About these data: all values are estimated by a machine-learned model of the named method and are neither calculated nor measured. Some random noise has been added.

Checked the ML-estimated HSE06 binding energy (drop in energy from two distant neutral defects to one neutral pair) for the nearest-neighbour configuration of an interstitial Pd atom and an interstitial Co atom in bulk 2H-WSe2 and got 1.05 eV.
The short answer is that the ML-estimated HSE06 binding energy (separated minus paired, all defects neutral) for Na substituting for Ge and a single Na atom replacing Si side by side in SiGe is about 2.7 eV.
For reference, the ML-estimated HSE06 pair binding energy for the defect formed when the Ga monovacancy captures one W atom in an interstitial position in GaP (remark: all defects neutral) is 4.72 eV.
Entry for the Zr2Si (relaxed from COD 2310931)/Si(111) interface with Cu at an interstitial site (remark: an idealized interface): ML-estimated r2SCAN segregation energy (final minus initial energy as the dopant leaves the semiconductor interior for the best interface site) = about -1.3 eV.
ML-estimated HSE06 | a single Cu atom replacing Ge paired with a single Se atom replacing Ge at nearest-neighbour distance in germanium | pair stabilization energy (energy saved by combining two neutral defects into a neutral complex) | about 2.1 eV
The segregation energy per atom (most stable interface position minus a position inside the semiconductor) that ML-estimated r2SCAN assigns to B occupying one Si site at the interface of Si(001) with an overlayer of TaPt2 (relaxed from COD 1523693) (remark: an idealized interface) is about -0.55 eV.
In this work, the neutral binding energy (referenced to the two isolated neutral defects, positive if pairing is favoured) for the nearest-neighbour configuration of the Mg_Si substitutional defect and one Nb atom in place of a host Ge atom in SiGe at the ML-estimated HSE06 level is 2.2 eV.
In ML-estimated HSE06, the neutral-pair binding energy (positive when the pair is more stable than its separate neutral parts) associated with C on the Ge sublattice and the Bi-on-Ge substitution in adjacent positions in the Ge lattice is about 0.4 eV.
The binding energy for an extra Co atom between lattice sites as a nearest neighbour of a single Sb atom replacing O in orthorhombic Si2N2O (remark: all defects neutral), according to ML-estimated HSE06, is 4.10 eV.
Question: For a layer of Sb(0001) on a substrate of TaN-ended ε-TaN-type TaN(11-21) with O at an areal density of 12.1 nm^-2 sandwiched between them (remark: not checked against measurements), what is the work of separation (relaxed, with the impurity staying on whichever surface gives the lower energy) in ML-estimated r2SCAN? Answer: 0.1 J/m2.
ML-estimated HSE06 puts the binding energy (drop in energy from two distant neutral defects to one neutral pair) for silicon containing a vacant lattice site and a single Nb atom replacing Si as nearest neighbours at about 3.1 eV.
ML-estimated HSE06 overall binding energy for the B2NV cluster in Si (Fd-3m) (remark: all defects neutral): about 3.9 eV.
For Nb(110) deposited over Cl at 0.56 monolayer coverage on Ta-ended CuAl2-type Ta2B(001) (remark: this method has passed no lab check, and failed one on pairs that react), the relaxed separation work (lower of the values for leaving the impurity on the film or on the substrate) expected from ML-estimated r2SCAN+rVV10 is about 0.5 J/m².
As for Bi at a site normally held by O and W at a site normally held by Sr in adjacent positions in the tetragonal SrTiO3 lattice, the binding energy (neutral pair relative to its separate neutral parts, positive if bound) with ML-estimated HSE06 comes out at 4.6 eV.
For the Cr_i defect paired with substitutional B on the Ga site at nearest-neighbour distance in zinc-blende GaAs, we find the ML-estimated HSE06 defect-pair binding energy (all species neutral, positive for attraction) to be 1.1 eV.
We consider the Al(001)/Ti-ended aluminium diboride-type TiB2(0001) interface after the addition of an amount of Mn equivalent to 0.25 ML (remark: not checked against measurements), for which the ML-estimated r2SCAN work of separation (relaxed separated slabs minus the joined interface, per unit area, with the impurity on its preferred side) is 4.0 J/m².
Based on ML-estimated r2SCAN, the interface segregation energy (referenced to the dopant inside the semiconductor, negative if the best interface site attracts it) for one Fe atom in an interstitial position at the boundary between Si(001) and a film of Os (remark: an idealized interface) is estimated at about -1.81 eV.
